a-Ga0.39In0.31Zn0.15Ge0.15O1.5 | ML-r2SCAN+rVV10 (remark: a learned potential made the glass) | ΔE_form: -1.84 eV/atom
amorphous Al51Hf26Si23 oxide | ML-r2SCAN+rVV10 (remark: a learned potential made the glass) | ΔE_form: -3.28 eV/atom